Properties predicted by machine learning for possibly hypothetical materials

formula  space group  system  theory  E_vac − E_VBM [eV]
Li2Ca3Al2Ag6O10  P-3m1  (0001) surface  ML-DFT-r2SCAN  4.51